| formula | method | remark | work of separation [J m⁻²] |
|---|---|---|---|
| HfCu₂Se₄ bilayer | ML-r²SCAN+rVV10 | this method failed a lab check | 0.353 |
| HfOI bilayer | ML-r²SCAN+rVV10 | this method failed a lab check | 0.275 |
| SrCl₂ bilayer | ML-r²SCAN+rVV10 | this method failed a lab check | 0.266 |
| ThNI bilayer | ML-r²SCAN+rVV10 | this method failed a lab check | 0.277 |